Calculated results with some random noise added

Within approximate HSE06 hybrid DFT, a vacant aluminum site paired with yttrium incorporated on the aluminum sublattice in sapphire (alumina) (remark: Y_Al–v_Al can rearrange into a lower defect; v_Al can rearrange into a lower defect) is found to have a pair binding energy for Y_Al× + Va_Al′′′ → (Y_Al–Va_Al)′′′ (> 0 is attractive) of 0.67 eV.

Copper diffusing interstitially in monoclinic HZO (#7) (ordered ferroelectric, q=+2, unpaired electrons: 1) was studied in approximate HSE06 hybrid DFT, where its migration energy (Em) parallel to [1 0 0] equals 1.77 eV.

Gallium incorporated on the silicon sublattice paired with chlorine incorporated on the carbon sublattice in 4H-silicon carbide was studied in approximate HSE06 hybrid DFT, where its pair binding energy for Cl_C• + Ga_Si′ → (Cl_C–Ga_Si)× (> 0 is attractive) equals 1.16 eV.

Within approximate HSE06 hybrid DFT, S on Ge's site next to a vacancy of Ge in diamond-cubic Ge (Fd-3m) is found to have a pair binding energy for Fermi energy at the valence band edge (> 0 is attractive) of 1.81 eV.

Mg on Hf's site next to Mg on Hf's site in monoclinic HfO2 (P21/c) was studied in approximate HSE06 hybrid DFT (remark: the host may rearrange around Mg_Hf–Mg_Hf(0); the host may rearrange around Mg_Hf–Mg_Hf(-1)), where its E(-/0) - E_VBM equals 1.02 eV.

Within approximate HSE06 hybrid DFT, In on Si's site next to interstitial H in diamond cubic Si (Fd-3m) is found to have a pair binding energy for In_Si′ + Hᵢ• → (In_Si–Hᵢ)× (> 0 is attractive) of 1.47 eV.

Within approximate HSE06 hybrid DFT, lithium incorporated on the aluminum sublattice paired with lithium incorporated on the aluminum sublattice in wurtzite aluminum nitride (#186) (remark: Li_Al–Li_Al(-4) may not be converged; Li_Al–Li_Al can rearrange into a lower defect) is found to have a pair binding energy for Fermi energy at the conduction band edge (> 0 is attractive) of -2.36 eV.

Within approximate HSE06 hybrid DFT, a vacant gallium site paired with beryllium incorporated on the gallium sublattice in beta-gallium oxide (#12) (remark: Be_Ga–v_Ga(0) can rearrange into a lower defect; Be_Ga–v_Ga can rearrange into a lower defect; v_Ga can rearrange into a lower defect) is found to have a pair binding energy for neutral defects (> 0 is attractive) of 0.85 eV.

Within approximate HSE06 hybrid DFT, hafnium incorporated on the zirconium sublattice paired with chlorine incorporated on the oxygen sublattice in monoclinic zirconia (#14) is found to have an E_CBM - E(-/0) of 0.08 eV.

Within approximate HSE06 hybrid DFT, N vacancy in wurtzite GaN (P63mc) is found to have an E_CBM - E(+/3+) of 2.93 eV.

Sodium incorporated on the magnesium sublattice paired with lithium incorporated on the magnesium sublattice in cubic magnesium oxide (#225) was studied in approximate HSE06 hybrid DFT, where its pair binding energy for neutral defects (> 0 is attractive) equals 0.65 eV.

A vacant germanium site paired with antimony incorporated on the silicon sublattice in zinc blende SiGe (ordered arrangement of the alloy atoms) was studied in approximate HSE06 hybrid DFT (remark: Sb_Si–v_Ge(+1) can rearrange into a lower defect; Sb_Si–v_Ge(0) can rearrange into a lower defect; Sb_Si–v_Ge can rearrange into a lower defect; at or just beyond a band edge in HSE06), where its E(0/+) - E_VBM equals -0.09 eV.

Within approximate HSE06 hybrid DFT, titanium incorporated on the indium sublattice paired with gallium incorporated on the indium sublattice in bixbyite indium oxide is found to have a pair binding energy for neutral defects (> 0 is attractive) of -0.27 eV.

Fluorine incorporated on the oxygen sublattice paired with arsenic incorporated on the silicon sublattice in low quartz (silica) was studied in approximate HSE06 hybrid DFT, where its E(0/2+) - E_VBM equals 1.53 eV.

Silicon incorporated on the arsenic sublattice paired with carbon incorporated on the arsenic sublattice in zinc blende gallium arsenide was studied in approximate HSE06 hybrid DFT, where its pair binding energy for C_As′ + Si_As′ → (C_As–Si_As)′′ (> 0 is attractive) equals -0.32 eV.

Chlorine diffusing interstitially in tetragonal strontium titanate (#140) (tetragonal, q=-1) was studied in approximate r2SCAN meta-GGA, where its 3D migration energy barrier Em equals 1.25 eV.